trigonal F6FeNaZn [P-31c] / ML-r2SCAN / effective mass of electrons in the (001) plane: 42 m0